Surrogate-model predictions

We ran ML-DFT-r2SCAN on N migration by the interstitial mechanism in GeO2 in P42/mnm (rutile, charge +3) and found that its migration barrier is 1.59 eV.